ML estimates (not simulated directly):

We ran ML-r2SCAN+U shifted to the HSE06 gap on AlCs3O4 in C2, No. 5 and found that its direct absorption edge (α = 1 μm⁻¹) is 4.67 eV.
When LiSr4CuO10C2 in I-42m, No. 121 is calculated with ML-r2SCAN+rVV10 shifted to the HSE06 gap, the direct absorption edge (α = 1 μm⁻¹) is 3.70 eV.
When Fe3Mn8K4Si8Sb3O38 in P21/c, No. 14 is calculated with ML-r2SCAN+U shifted to the HSE06 gap, the direct absorption edge (α = 1 μm⁻¹) is 3.13 eV.
We ran ML-r2SCAN+U shifted to the HSE06 gap on Mo2MnYO8 in P-1, No. 2 and found that its direct absorption edge (α = 1 μm⁻¹) is 1.64 eV.
We ran ML-r2SCAN shifted to the HSE06 gap on ReLi2Ba2H5 in Fd-3, No. 203 and found that its direct absorption edge (α = 1 μm⁻¹) is 1.75 eV.
When Mg3Cs2SiAs4 in C222, No. 21 is calculated with ML-r2SCAN+rVV10 shifted to the HSE06 gap, the direct absorption edge (α = 1 μm⁻¹) is 2.06 eV.
When MoLiFr2F6 in Fm-3m, No. 225 is calculated with ML-r2SCAN+U shifted to the HSE06 gap, the direct absorption edge (α = 1 μm⁻¹) is 6.34 eV.
When C14H10AgN5O3S2 in P2/c, No. 13 is calculated with ML-r2SCAN+rVV10 shifted to the HSE06 gap, the direct absorption edge (α = 1 μm⁻¹) is 2.80 eV.
We ran ML-r2SCAN+rVV10 shifted to the HSE06 gap on C26H20Rh2Br2Hf4O4 in P-1 and found that its direct absorption edge (α = 1 μm⁻¹) is 3.21 eV.
We ran ML-r2SCAN shifted to the HSE06 gap on Nb2Mg2BeO8 in C2/c, No. 15 and found that its direct absorption edge (α = 1 μm⁻¹) is 5.37 eV.
When ZnCdSeTe in R3m, No. 160 is calculated with ML-r2SCAN shifted to the HSE06 gap, the direct absorption edge (α = 1 μm⁻¹) is 1.57 eV.
We ran ML-r2SCAN+rVV10 shifted to the HSE06 gap on Si2H6Se in P43212, No. 96 and found that its direct absorption edge (α = 1 μm⁻¹) is 5.15 eV.
We ran ML-r2SCAN+U shifted to the HSE06 gap on WNiCd2O6 in I4/m, No. 87 and found that its direct absorption edge (α = 1 μm⁻¹) is 4.01 eV.
When Ca2TaMoS6 in P21/c is calculated with ML-r2SCAN+U shifted to the HSE06 gap, the direct absorption edge (α = 1 μm⁻¹) is 1.33 eV.
We ran ML-r2SCAN shifted to the HSE06 gap on Pd2LaF11 in I4/mcm, No. 140 and found that its direct absorption edge (α = 1 μm⁻¹) is 3.72 eV.
We ran ML-r2SCAN shifted to the HSE06 gap on OsMgF6 in R-3, No. 148 and found that its direct absorption edge (α = 1 μm⁻¹) is 2.45 eV.
When NpCa2Cs3O6 in C2/m, No. 12 is calculated with ML-r2SCAN shifted to the HSE06 gap, the direct absorption edge (α = 1 μm⁻¹) is 3.32 eV.
When BaFe3AsO7 in R-3m is calculated with ML-r2SCAN+U shifted to the HSE06 gap, the direct absorption edge (α = 1 μm⁻¹) is 2.94 eV.
When Cu2Rb2TeS in Amm2, No. 38 is calculated with ML-r2SCAN+rVV10 shifted to the HSE06 gap, the direct absorption edge (α = 1 μm⁻¹) is 2.62 eV.
When CuBaCl6 in P-1, No. 2 is calculated with ML-r2SCAN shifted to the HSE06 gap, the direct absorption edge (α = 1 μm⁻¹) is 1.66 eV.
When MnBa2As2 in Ibam, No. 72 is calculated with ML-r2SCAN shifted to the HSE06 gap, the direct absorption edge (α = 1 μm⁻¹) is 1.52 eV.
We ran ML-r2SCAN shifted to the HSE06 gap on VCuRb2O4 in F-43m, No. 216 and found that its direct absorption edge (α = 1 μm⁻¹) is 3.62 eV.
We ran ML-r2SCAN+rVV10 shifted to the HSE06 gap on Ag3SbSe3 in R3c, No. 161 and found that its direct absorption edge (α = 1 μm⁻¹) is 1.97 eV.
When NH4InBr4 in I41/a, No. 88 is calculated with ML-r2SCAN+rVV10 shifted to the HSE06 gap, the direct absorption edge (α = 1 μm⁻¹) is 4.17 eV.